Output of a DFT surrogate (not simulated directly).

[ML-r2SCAN meta-GGA] bcc copper, single gallium impurity atom: heat of solution ΔH_sol from the pure element = -0.44 eV
[ML-r2SCAN meta-GGA] tin (#141), single manganese impurity atom: heat of solution ΔH_sol from the pure element = 0.54 eV